Surrogate-model predictions

ML-estimated r2SCAN predicts that cobalt migration by the interstitial mechanism in AlAs (F-43m) (zinc-blende, charge +1) has a hopping barrier for long-range diffusion of 0.68 eV.
surrogate r2SCAN gives Ta substituting B and migrating via a B vacancy, q = -1 in zinc-blende BAs a migration energy of 3.77 eV.
surrogate r2SCAN gives the interstitial I atom, q = +1 in ZrO2 (monoclinic) a migration barrier of 1.87 eV.
ML-HSE06 predicts that substitutional Ga on the In sublattice diffusing with a In vacancy, q = -3 in In2O3 (bixbyite) has a diffusion barrier of 2.03 eV.
estimated r2SCAN predicts that vacancy-mediated Ge_Mg (V_Mg partner) carrying total charge -2 in MgO (rock-salt) has a migration barrier of 2.15 eV.
ML-HSE06 predicts that the 0 state of F_C bound to a nearest-neighbour C vacancy in diamond has an energy barrier for diffusion (excluding formation) of 5.38 eV.
ML-HSE06 predicts that mobile interstitial Sb carrying total charge -1 in Sc2O3 (bixbyite) has a migration barrier of 1.38 eV.
ML-estimated r2SCAN predicts that the +2 state of Be atom at an interstitial site in rhombohedral LiTaO3 has a rate-limiting migration barrier of 0.95 eV.
surrogate r2SCAN predicts that Al on Zn moving with a neighbouring V_Zn, q = -1 in zinc-blende ZnS has an energy barrier for diffusion (excluding formation) of 1.6 eV.
surrogate HSE06 gives the +3 state of diffusing I interstitials in rutile SnO2 a migration barrier of 1.31 eV.
ML-predicted r2SCAN predicts that the interstitial Pd atom in charge state +2 in La2O3 (hexagonal) has a hopping barrier for long-range diffusion of 1.11 eV.
estimated r2SCAN gives the interstitial Ca atom, q = +2 in GeO2 (P42/mnm) (rutile) an energy barrier for diffusion (excluding formation) of 0.43 eV.
estimated r2SCAN predicts that interstitial Ni [+1] in HfO2 (P21/c) (monoclinic) has an activation energy for migration of 2.7 eV.
ML-r2SCAN gives the -5 state of vacancy-mediated Na_Al (V_Al partner) in Al2O3 (θ-phase) a migration barrier of 2.64 eV.
ML-DFT-HSE06 predicts that vanadium migration by the interstitial mechanism in SiC (F-43m) (3C, charge 0) has a migration barrier of 2.27 eV.
ML-predicted HSE06 gives Cl_N–V_N pair [+3] in Si2N2O (orthorhombic) a migration barrier of 4.63 eV.
ML-HSE06 gives vacancy-mediated Ni_Ti (V_Ti partner) in the +2 charge state in rutile TiO2 an activation energy for migration of 1.95 eV.
ML-r2SCAN predicts that Sr on interstitial sites, q = +2 in rhombohedral YOF has an activation energy for migration of 1.97 eV.
ML-r2SCAN gives Cu in interstitial configuration, q = +2 in germanium a rate-limiting migration barrier of 0.17 eV.
ML-r2SCAN predicts that interstitial Sr with charge +2 in ZrSiO4 (I41/amd) (zircon-type) has a diffusion barrier of 0.33 eV.
surrogate r2SCAN gives interstitial Au diffusion in ZnSe (F-43m) (zinc-blende, charge +1) an activation energy for migration of 0.45 eV.
ML-predicted r2SCAN predicts that P_Ga + V_Ga complex in charge state -1 in Ga2O3 (C2/m) (β-phase) has a long-range migration barrier of 3.65 eV.
ML-estimated HSE06 predicts that interstitial Ar with charge 0 in Cu2O (cuprite) has an energy barrier for diffusion (excluding formation) of 0.29 eV.
ML-estimated r2SCAN predicts that K on Ti moving with a neighbouring V_Ti in TiSi2 (C54) has a rate-limiting migration barrier of 3.57 eV.